formula & space group & case & theory & remark & result \\
\hline
ordered InTe$_{0.25}$Se$_{1.75}$ & Pmm2 & - & ML-r2SCAN+rVV10 shifted to the HSE06 gap & - & direct-transition absorption onset at α = 10 × 10⁴ cm⁻¹ 2.03 eV \\
Ba2Ni3SnW2O11 & P21 & - & ML-r2SCAN+U & - & vibrational Helmholtz free energy at 50 K 58.9 meV/atom \\
SrY$_2$SiN$_4$ & Cmcm & - & ML-DFT-r2SCAN & - & predicted smallest direct band-gap energy E$_g$,dir 1.71 eV \\
Ca$_4$Al$_3$Zn$_3$Ni$_2$ & R$\bar{3}$m & - & ML-DFT-r2SCAN & - & V/N 19.8 Å^3/atom \\
KHo$_2$Sc$_3$Co$_2$S$_8$ & P2$_1$/m & - & ML-DFT-r2SCAN & - & opaque-surface solar absorptance α$_{sol}$ 73.7 % \\
Cr2TiSe6 & P-3 & - & ML-r2SCAN+rVV10 & - & imaginary part of the dielectric constant due to interband transitions at 2 eV 8.2 \\
PrAgSe$_2$ & R$\bar{3}$m & - & ML-DFT-r2SCAN & - & average LO phonon energy 21.7 meV \\
Lu12Sb25Te21 & C222 & - & ML-r2SCAN+rVV10 & - & shear wave velocity 1.98 km s⁻¹ \\
Sr$_2$Mn$_5$CrClO$_{11}$ & Pc & - & ML-r2SCAN+U & - & predicted bandgap volume deformation potential α$_V$ 0.36 eV \\
Li$_2$SrCr$_2$Se$_5$ & P1 & absolute temperature 300 K & ML-DFT-r2SCAN & - & phonon thermal conductivity for a grain size of 100 nm 1.53 W m-1 K-1 \\
amorphous Si$_{0.72}$Zr$_{0.17}$La$_{0.11}$O$_{1.076}$N$_{0.579}$ & - & - & ML-r2SCAN+rVV10 & a learned potential made the glass & average nearest-neighbor bond length 1.925 Å \\
NaPt$_2$RhH$_8$ & P$\bar{3}$m1 & - & ML-DFT-HSE06 & - & predicted band gap in the presence of spin-orbit coupling 1.72 eV \\